Machine-learning estimates, not calculations

With surrogate HSE06, we obtain for a complex of an extra, interstitial carbon atom and an extra, interstitial copper atom in α-quartz SiO2 a binding energy for E_F pinned at the valence band's top of -3 eV.